Datasheet — La0.73Bi1.27O3
ML-estimated lowest direct gap ........ 4.03 eV